All results below come from a machine-learned surrogate that estimates what the named method would give; none is a calculation or measurement. Some random noise has been added.

In ML-estimated r2SCAN, the segregation energy (energy change on moving the dopant from inside the semiconductor to its most stable interface site) associated with interstitial Ru at the interface of Si(110) with an overlayer of Lu (remark: an idealized interface) is -3.5 eV.
We report the ML-estimated r2SCAN segregation energy (energy change on moving the dopant from inside the semiconductor to its most stable interface site) for interstitial vanadium at the boundary between Si(111) and a film of Hf3Si2 (remark: an idealized interface) as about -2.2 eV.
What does ML-estimated r2SCAN give for the segregation energy (dopant energy at the best interface site minus that inside the semiconductor) of interstitial vanadium at an interface site in the ZrSi2/SiGe(001) stack (remark: an idealized interface)? -2.3 eV.
Our ML-estimated r2SCAN estimate of the interface segregation energy (lowest-energy interface site minus semiconductor bulk site) for Zn occupying one Si site at the boundary between SiGe(001) and a film of NiGe (remark: an idealized interface) is -1.0 eV.
We report the ML-estimated r2SCAN segregation energy (best interface site versus semiconductor bulk, negative values favour pile-up) for an interface between Zn and Si(001) containing substitutional B on the Si site (remark: an idealized interface) as -0.7 eV.
If you need the dopant segregation energy (best interface site relative to the semiconductor interior, negative if the interface is preferred) for the ScCu/Si(001) heterointerface hosting the Al_i defect (remark: an idealized interface), ML-estimated r2SCAN gives -2.3 eV.
Here the interface segregation energy for a single Ni interstitial placed at the Pt-on-Si(001) interface (remark: an idealized interface) is given by ML-estimated r2SCAN as about -1.2 eV.
System: the W interstitial at the plane of contact between amorphous Ta0.6Si0.4O2.3 and Si(001) (remark: an idealized interface; a learned potential made the glass); functional: ML-estimated r2SCAN; segregation energy (final minus initial energy as the dopant leaves the semiconductor interior for the best interface site): 0.2 eV.
Applied to P occupying one Ge site at the boundary between Ge(001) and a film of Ga (α-gallium) (remark: an idealized interface), ML-estimated r2SCAN gives the dopant segregation energy (best interface site relative to the semiconductor interior, negative if the interface is preferred) as about -1.19 eV.
The ML-estimated r2SCAN number for the best-site segregation energy of an extra Al atom between lattice sites at the junction of YSe and Si(001) (remark: an idealized interface) is -2.0 eV.
